AgZnSi in Pnma was studied in ML-r2SCAN (remark: without LO-TO splitting), where its top zone-centre optical mode equals 358 cm^-1.
Within ML-r2SCAN, PbMg₇Zn₄O₁₂ in P3m1 (remark: without LO-TO splitting) is found to have a top zone-centre optical mode of 636 cm^-1.
Mg₃MoO₆ in Fm3̄m was studied in ML-r²SCANh (remark: without LO-TO splitting), where its top zone-centre optical mode equals 854 cm^-1.
Within ML-r2SCAN, lead feldspar (PbAl₂Si₂O₈) in C2/c (remark: without LO-TO splitting) is found to have a top zone-centre optical mode of 1149 cm^-1.